Estimates, from a fitted model

# ML-estimated workfunction [eV]
SiTi3: 3.9
Ir2NiP: 5.1
Ba0.37Sr0.63TiO3: 4.3
As3BiCu3: 4.7
C3CsHgN3O3: 4.9
Cu0.02Ni0.98: 5.1
Co2Ge3Rb4S7: 3.6
La0.62Sr0.38B6: 2.6
Rb2SiTe3: 4.1
LaIn6.07Al0.02: 3.9
CsCd0.8As0.2Te2: 4.4
AgC4K3N4O4 (P2_1/c): 4.3
Ga0.012As0.988: 4.7
PbS2 (lead disulfide) (I4/mcm): 4.5
GeH6CBr3N: 4.8
B4Co10Si4Zr: 4.8
Zn1.5Ge0.5N2: 5.2
Nd0.6Ce0.4 (P6_3/mmc): 3.0
CdS0.92Ge0.08: 5.0
La0.73Sr0.27B6: 2.5
La0.23Ca0.77B6: 2.6
Y0.37Sr0.63B6 (Pm-3m): 3.0
V2P4Ru: 5.0
V0.9Nb0.1O1.01: 4.0
Na2Se0.2S4.8: 4.7
CuCNO: 5.3
NaCl-type platinum monocarbide: 5.4
Hf0.37Ta0.63B: 4.1
B20Cs3: 2.7
OSe2 (Pmn21): 5.3
Ge2Hf3S2Se6: 5.2
NdRh10.8Ir1.2 (I4/mmm): 4.7